Output of a DFT surrogate for possibly hypothetical materials (not calculations)

With ML-r2SCAN, we obtain for YRu2Ge2 [I4/mmm, No. 139] a width of the widest forbidden frequency range between phonon bands of 14 cm-1.
Calculations on Sc2CuMo [P-1, No. 2] with ML-r2SCAN yield a width of the widest forbidden frequency range between phonon bands of 0 cm-1.
With ML-r2SCAN+U+rVV10, we obtain for rubidium cadmium tribromide (RbCdBr3) [P63cm, No. 185] a width of the widest forbidden frequency range between phonon bands of 2 cm-1.
With ML-r2SCAN+rVV10, we obtain for RbP [P212121] a width of the widest forbidden frequency range between phonon bands of 90 cm-1.
With ML-r2SCAN, we obtain for NbV4Fe5 [P4/mmm, No. 123] a width of the widest forbidden frequency range between phonon bands of 5 cm-1.
With ML-r2SCAN+rVV10, we obtain for platinum(IV) selenide (PtSe2) [I41/amd, No. 141] a width of the widest forbidden frequency range between phonon bands of 9 cm-1.
Calculations on dirubidium carbonate (Rb2CO3) [P21/c, No. 14] with ML-r2SCAN+rVV10 yield a width of the widest forbidden frequency range between phonon bands of 370 cm-1.
With ML-r2SCAN+U, we obtain for ferric antimonate (FeSbO4) [Pbcn, No. 60] a width of the widest forbidden frequency range between phonon bands of 9 cm-1.